ML-r²SCAN+rVV10 with HSE06 band edges gives the cubic PbSe(110)/cubic CeO2(110) heterojunction a valence band step from CeO2 to PbSe of 2.64 eV. ML-r²SCAN+rVV10 with HSE06 band edges predicts that the chalcopyrite-type CuPN2(110)/cubic GaAs(110) heterojunction has a valence band step from GaAs to CuPN2 of -0.75 eV. ML-r²SCAN+rVV10 with HSE06 band edges gives the ferroelectric orthorhombic HfO2(110)/rock-salt LiF(100) heterojunction a valence band step from LiF to HfO2 of 3.02 eV. ML-r²SCAN+rVV10 with HSE06 band edges predicts that the tetragonal CaO2(001)/pyroxene-type BiGaO3(001) heterojunction, fit 3 has a valence band step from BiGaO3 to CaO2 of 0.28 eV. ML-r²SCAN+rVV10 with HSE06 band edges gives the cubic CdTe(110)/cubic InP(110) heterojunction, fit 3 a valence band step from InP to CdTe of 0.09 eV. ML-r²SCAN+rVV10 with HSE06 band edges gives the trigonal ZrS2(0001)/thortveitite-type In2Si2O7(110) heterojunction a valence band step from In2Si2O7 to ZrS2 of 1.43 eV. ML-r²SCAN+rVV10 with HSE06 band edges gives the rhombohedral Bi2Te2Se(0001)/cubic GaAs(110) heterojunction a valence band step from GaAs to Bi2Te2Se of -0.36 eV. ML-r²SCAN+rVV10 with HSE06 band edges gives P42/nmc HfO2(100) on P21/c TaON(100) a valence band step from TaON to HfO2 of -0.34 eV.